Estimates for ideal, clean interfaces

Task: estimate the ML-predicted r2SCAN+rVV10 result for Pm-3m SrTl(110) on R-3 Pd20Te7(01-12).
Answer: work of separation per unit area 2.15 J m-2

Q: What does ML-predicted r2SCAN+rVV10 give for hexagonal Hf5Ge3 (0001) on an orthorhombic Pt3Ge2 (100) substrate?
A: The work of separation per unit area is 4.43 J m-2.